Properties predicted by machine learning for possibly hypothetical materials.

When CaMgGe$_3$Pb$_3$O$_{12}$ (space group C2/m, monoclinic) is calculated with ML-r2SCAN, the bulk modulus K is 108 GPa.